Surrogate-model predictions (not first-principles results):

Q: What does ML-r²SCAN give for amorphous Hf–Al–Si–P–O (14.4 at.% Hf, 9.3 at.% Al, 7.6 at.% Si, 3.1 at.% P and 65.6 at.% O) (remark: a learned potential made the glass)?
A: The DC dielectric constant is 10.1.

Task: estimate the ML-r²SCAN result for HfO2 covered by crystalline Ti3WN4 (remark: a learned potential made the glass; this method failed a lab check).
Answer: WF_eff 3.70 eV

Q: What does an ML model of a dielectric-dependent hybrid + spin-orbit coupling give for La0.5Bi0.5ScO3/BiAl0.5Sc0.5O3 on SrTiO3(001) (remark: this method failed a lab check)?
A: The barrier height for holes going from the first layer to the second layer is 0.22 eV.

Task: estimate the ML-r2SCAN+rVV10 with HSE06 band edges result for monolayer WSe2 on Ag(111) (remark: this method failed a lab check).
Answer: n-type Schottky barrier height 0.53 eV

Task: estimate the ML-r²SCAN result for CHf2N3V6 (space group Pmn21).
Answer: predicted bandgap 0.00 eV

Q: What does ML-r²SCAN give for AlCr3Mn2S8 (space group R-3m)?
A: The shear elastic modulus is 38.4 GPa.

Task: estimate the ML-r2SCAN+rVV10 with HSE06 band edges result for R-3m Y2C(0001) on P21 Te2O5(001) (remark: this method failed a lab check).
Answer: n-type Schottky barrier height 0.47 eV

Q: What does ML-r2SCAN+rVV10 give for a film of HfZrO4(001) [P21] [ferroelectric hafnia (100)] on SiC(100) [F-43m], fit 2 (remark: this method failed a lab check)?
A: The separation work is 3.60 J m⁻².

Task: estimate the ML-r²SCAN result for the (102) surface of MgFe3 (space group Pmmn).
Answer: work function Φ 3.75 eV

Q: What does ML-r2SCAN with hybrid band edges give for the 4H-SiC/Al0.5In0.5O1.09N0.27 interface (remark: a learned potential made the glass; this method failed a lab check)?
A: The electron tunneling barrier is -1.52 eV.

Q: What does ML-r²SCAN give for C2GeNb4S (space group P-6m2)?
A: The shear elastic modulus is 105 GPa.

Task: estimate the ML-r²SCAN result for the (0001) face of Ba2C6MgN6O6 (space group R-3).
Answer: valence band maximum below the vacuum level 5.50 eV

Task: estimate the ML model of a dielectric-dependent hybrid + spin-orbit coupling result for Ba0.5Pb0.5SnO3/BaTiO3 on BiInO3(001) (remark: this method failed a lab check).
Answer: barrier height for holes going from the first layer to the second layer -0.32 eV

Q: What does ML-r2SCAN+rVV10 give for Ag3AlP2 (space group P63/mmc)?
A: The predicted bandgap is 0.00 eV.

Q: What does ML-r2SCAN+U and HSE06 give for AlBF9Ga (space group I4/m)?
A: The high-frequency dielectric constant ε∞ is 1.90.

Task: estimate the ML-r2SCAN+rVV10 result for yttrium hexaboride (space group Pm-3m).
Answer: ΔHf -0.44 eV/atom